Surrogate-model predictions

* α-Al2O3, silver at an aluminum site next to a copper interstitial: surrogate HSE06 (remark: shallow levels aren't counted) charge transition level (+3/+2) below the conduction band minimum 7.94 eV
* Si2N2O (Cmc21), complex of substitutional P on the O sublattice and Zr on the Si site: estimated HSE06 association energy for P_O(+2) + Zr_Si(0) + h⁺ → P_O–Zr_Si(+3) 2.01 eV
* monoclinic HfO2 (P21/c), single La atom replacing Hf with F on the O sublattice as its nearest neighbour: ML-predicted HSE06 (remark: shallow levels aren't counted) +1/0 level relative to the VBM 0.51 eV
* 4H-SiC, complex of La on the Si site and interstitial Mn: surrogate HSE06 (remark: shallow levels aren't counted) +2/+1 ionization level above the VBM 0.8 eV
* GaAs, Ni on interstitial sites [+2], zinc-blende: ML-HSE06 kinetic barrier to long-range diffusion 0.7 eV
* cubic Y2O3, first-neighbour pair formed by a single N atom replacing O and substitutional Mg on the Y site: ML-HSE06 (remark: shallow levels aren't counted) +2/+1 thermodynamic level (from VBM) 1.9 eV
* bixbyite In2O3, N on O's site next to interstitial Mn: ML-estimated HSE06 binding energy of the complex formed via N_O(+1) + Mn_i(+2) → N_O–Mn_i(+3) 1.21 eV
* zinc-blende ZnTe, Sn_Zn-V_Zn pair in the 0 charge state: ML-r2SCAN migration barrier 1.5 eV
* β-Si3N4, C(i) [-2]: estimated r2SCAN diffusion barrier 1.02 eV
* monoclinic ZrO2, nearest-neighbour pair of one Co atom in an interstitial position and the F_i defect: surrogate HSE06 pair binding energy for a Fermi level at the host's own trapped hole's level -0.06 eV
* cubic GaSb, P-on-Ga substitution paired with an extra H atom between lattice sites at nearest-neighbour distance: surrogate HSE06 binding energy (positive if they attract) (Fermi level at mid-gap) 1.18 eV
* wurtzite AlN (P63mc), Zr substituting for Al in the first coordination shell of an interstitial Mn atom: surrogate HSE06 binding energy associated with Zr_Al(0) + Mn_i(0) → Zr_Al–Mn_i(0) 1.02 eV
* diamond cubic Si (Fd-3m), Ag at a site normally held by Si directly beside the Cr_i defect: ML-predicted HSE06 (remark: shallow levels aren't counted) E(0/-1) − E_VBM 0.89 eV
* alpha-BeO, Zn_Be substitutional defect immediately neighbouring Y substituting for Be: estimated HSE06 (remark: shallow levels aren't counted) ε(-1/-3) above the valence band maximum 9.05 eV
* wurtzite ZnO, Cu_i defect directly beside the V_O defect: estimated HSE06 pair binding energy (v_O(+2) + Cu_i(+1) → v_O–Cu_i(+3)) -0.65 eV
* InGaAs2, Mo(i), q = 0, ordered zinc-blende: surrogate r2SCAN energy barrier for diffusion (excluding formation) 0.73 eV
* crystalline InGaZnO4, with Ga and Zn ordered in rows, N_O substitutional defect and the Ca_Ga substitutional defect side by side: estimated HSE06 (remark: shallow levels aren't counted) ε(+1/-1) above the valence band maximum 1.59 eV
* rutile GeO2 (P42/mnm), nearest-neighbor pair of a Fe_i interstitial and a N_O substitution: ML-estimated HSE06 neutral complex dissociation energy 2.21 eV
* alpha-Ge, single K interstitial directly beside a single H interstitial: ML-predicted HSE06 (remark: shallow levels aren't counted) ε(+2/0) referenced to the valence band edge 0.04 eV
* rhombohedral LaAlO3, Be_Al-Sn_Al complex: ML-HSE06 complex binding energy, Be_Al(+1) + Sn_Al(+1) → Be_Al–Sn_Al(+2) 0.11 eV
* hexagonal La2O3, Hf_La-Re_La pair: ML-estimated HSE06 (remark: shallow levels aren't counted) (+1/0) level measured from the valence band maximum 4.36 eV
* zinc-blende AlAs (F-43m), nearest-neighbour pair of the Al vacancy and I occupying one As site: ML-estimated HSE06 binding energy (positive if they attract) (I_As(+2) + v_Al(-2) → I_As–v_Al(0)) 2.4 eV
* HfZrO4 (Pc), complex of Re on the Zr site and Zn on the Zr site, an ordered alloy: ML-estimated HSE06 (remark: shallow levels aren't counted) transition level above valence band (0/-1) 3.18 eV
* rock-salt MgO, C on Mg's site next to Ti on Mg's site: ML-estimated HSE06 (remark: shallow levels aren't counted) transition level for -1/-2 relative to the VBM 5.47 eV